HgZnMg2Se3O (R-3, rhombohedral) was studied in ML-r²SCAN and r²SCAN+rVV10, where its static εr equals 10.9.

LiInSb4 (Pnma) was studied in ML-r²SCAN, where its static εr equals 22.5.

Ca2AuO2Cl (R-3m) was studied in ML-r²SCAN, where its static εr equals 8.2.

Within ML-r²SCAN and r²SCAN+rVV10, LaAgCaS3 (P-6m2, hexagonal) is found to have a static εr of 15.5.

defect chalcopyrite Ga2CoS4 was studied in ML-r²SCAN and PBEsol+U, where its static εr equals 9.4.

Mg4Sb2RuO11 (P-1, triclinic) was studied in ML-r²SCAN, where its static εr equals 12.2.

Within ML-r²SCAN, BiLaO2I2 (Pccn, orthorhombic) is found to have a static εr of 20.3.

Within ML-r²SCAN, HgSrK2Sb2 (P2_1, monoclinic) is found to have a static εr of 15.2.